Estimates for ideal, clean interfaces

We ran ML-r2SCAN+rVV10 on I4/mcm Mo5Ge3(110) on P63/mmc Pm(0001) and found that its interface separation energy is 3.1 J/m2.
When Cmc21 Bi2SiO5(110) on Fm-3m Na2O(110) is calculated with ML-r2SCAN+rVV10, the interface separation energy is 1.8 J/m2.
We ran ML-r2SCAN+rVV10 on Hf (0001) on a ThTe (110) substrate and found that its interface separation energy is 2.5 J/m2.
When P6/mmm HfB2(0001) on R-3 MgPSe3(0001) is calculated with ML-r2SCAN+rVV10 (remark: this method failed a lab check: work of separation), the interface separation energy is 3.4 J/m2.
When Fd-3m ScNi2(100) on P63/mmc Co(0001) is calculated with ML-r2SCAN+rVV10, the interface separation energy is 3.7 J/m2.
When Si (110) on a BeS (110) substrate is calculated with ML-r2SCAN+rVV10, the interface separation energy is 0.9 J/m2.
When the Zn (0001)/C49-type TiSi2 (111) interface is calculated with ML-r2SCAN+rVV10 (remark: this method has passed no lab check, and failed one on pairs that react), the work of interfacial separation per unit area is 1.5 J/m2.
When NdMg2 (111) on a TiB (101) substrate is calculated with ML-r2SCAN+rVV10, the interface separation energy is 3.1 J/m2.
When TiTc (110) on a ferroelectric orthorhombic HfO2 (110) substrate is calculated with ML-r2SCAN+rVV10 (remark: this method failed a lab check: work of separation), the interface separation energy is 2.3 J/m2.
When the Sn (100)/NaCl (110) interface is calculated with ML-r2SCAN+rVV10 (remark: this method failed a lab check: a work of adhesion's change between two substrates), the work of interfacial separation per unit area is 0.3 J/m2.
We ran ML-r2SCAN+rVV10 on MgF2 (101) on a SrMg2Sb2 (0001) substrate and found that its interface separation energy is 0.6 J/m2.
When PaIr3 (100) on a Cu6Sn5 (110) substrate is calculated with ML-r2SCAN+rVV10, the interface separation energy is 4 J/m2.